Predictions of a model fitted to DFT for real and hypothetical materials (not calculations):

Ba3Hf3ZrNiO12 (space group R-3c, #167) was studied in ML-HSE06, where its predicted band gap equals 5.00 eV. Within ML-r2SCAN, glassy Mg–Si–O–N (23.2 at.% Mg, 21.4 at.% Si, 33.7 at.% O and 21.6 at.% N) (remark: a learned potential made the glass) is found to have a predicted gap with tail states of 3.11 eV. Ba2BiInSe5 (010) (space group Cmc21, #36) was studied in ML-r²SCAN+rVV10, where its ionization energy equals 5.56 eV. Within an ML model of the study of adsorption in HSE06+D4 (starting from r²SCAN's structures), Mo3CoPtN (201) (space group P213, #198) is found to have an adsorption energy of O by HSE06+D4 of -1.61 eV.